Surrogate-model predictions

Calculations on a film of Ir(001) on MgAl$_{2}$O$_{4}$(001) with ML-predicted r²SCAN+rVV10 (remark: this method failed a lab check: a work of adhesion's change between two substrates) yield an interfacial work of separation of 1.07 J/m².
With ML-predicted r²SCAN+rVV10, we obtain for VB(010)/BaSe(100) (remark: this method failed a lab check: work of separation) an interfacial work of separation of 1.34 J/m².